# Predictions of a model fitted to DFT for possibly hypothetical materials (not calculations)

ML-r2SCAN meta-GGA run on monoclinic Mg2Pt3Zn2 (space group C2/m) finished: stiffness matrix element C11 = 183 GPa
ML-r2SCAN+U run on orthorhombic ZnRh2Ge2O8 (space group Imm2) finished: predicted Eg (direct) = 1.52 eV
ML-r2SCAN meta-GGA run on orthorhombic BaCa2Ir4 (space group Immm) finished: stiffness matrix element C33 = 131 GPa
ML-HSE06 hybrid DFT run on triclinic LaLuCu2W4Se16 (space group P1) finished: predicted Eg (direct) = 1.70 eV
ML-r2SCAN+rVV10 shifted to the HSE06 gap run on LiSbAt4 (space group C2/m) finished: refractive index nc at 589 nm = 3.82
ML-r2SCAN shifted to the HSE06 gap run on tetragonal KLiZnS2 (space group I-4m2) finished: predicted E_onset − Eg = 0.051 eV
ML-r2SCAN meta-GGA run on monoclinic ordered SrMg0.4Zn0.6HN (space group P21) finished: gap to the next-higher conduction band = 0.18 eV
ML-r2SCAN meta-GGA run on monoclinic Ba2SrCa6 (space group C2/m) finished: ε2^inter(5 eV) = 2.15